Crystal, Space group, Method, CBM effective mass [m_0]
GaO₁₄Pr₃ScTa₃, P2₁2₁2₁, ML-r2SCAN+U, 5
NaCeCH₆, F4̄3m, ML-r2SCAN, 22
B₂O₁₃P₂Yb, Cmm2, ML-r2SCAN+rVV10, 30
F₆MnSn, P1̄, ML-r2SCAN+U, 0.6
CaIr₂P₂, P3₂21, ML-r2SCAN, 0.8
Eu(AsH3)2Br2, C2/m, ML-r2SCAN+rVV10, 0.6
BrCaCl₂Tl, Cmcm, ML-r2SCAN+rVV10, 0.7
Hg9Zn11Se16S4, I-4, ML-r2SCAN+rVV10, 0.08
InZrSbO6, P321, ML-r2SCAN+rVV10, 0.4
B₆Cl₂H₁₈La₂O₂Zn, P2₁, ML-r2SCAN+rVV10, 8
RbLiSO4, I-4, ML-r2SCAN, 0.6
F₄InTl, C2/c, ML-r2SCAN, 0.7